Output of a DFT surrogate for materials that may not exist (not first-principles results).

ML-r²SCAN run on fcc Ga, isolated Y solute atom finished: ΔH_sol (elemental solute reference) = -1.38 eV
ML-r²SCAN run on Ba2As (space group R3m) (remark: without LO-TO splitting) finished: highest-frequency Γ mode without LO–TO splitting = 128 cm⁻¹
ML-HSE06 on a learned potential's paths run on Y3Pb (space group P-4m2), yttrium vacancy diffusion, path: the easiest finished: diffusion energy barrier = 0.60 eV
ML-r2SCAN+rVV10 run on amorphous Hf79Sr12Ni9 oxide (remark: a learned potential made the glass) finished: material density = 8.64 g cm⁻³
ML-r²SCAN run on LaAg15Bi4 (space group P4/mmm) finished: plasma frequency ω_p = 4.25 eV
ML-r²SCAN run on Mg2Ta2O7 (space group Cmcm), Mg–Ta antisite pair, charge: 0 finished: close anti-site pair energy = 1.43 eV
ML-r2SCAN+rVV10 run on MgAl2Te4 (space group Pna21), Al–Mg antisite pair, charge: 0 finished: close anti-site pair energy = 0.44 eV
ML-r²SCAN run on fcc Pd, isolated Sn solute atom finished: ΔH_sol (elemental solute reference) = -2.04 eV
ML-r2SCAN+rVV10 run on Mo(110)/γ-LiAlO2-type LiAlO2(100) interface (remark: this method failed a lab check) finished: reversible work per unit area to separate the interface into two free surfaces = 0.95 J m-2
ML-r2SCAN+rVV10 run on amorphous SiO2/WO3-doped SnO2 (9 mol% SiO2 and 9 mol% WO3) (remark: a learned potential made the glass) finished: Young modulus = 109 GPa
ML-r²SCAN run on largely disordered MoAl/HfO2 interface, with 4.5 O/nm² at the interface (remark: a learned potential made the glass; this method failed a lab check) finished: metal gate effective work function = 3.97 eV
ML-r²SCAN run on SnSi3Te4(11-20) slab (space group R3m) finished: E_surf = 0.23 J m-2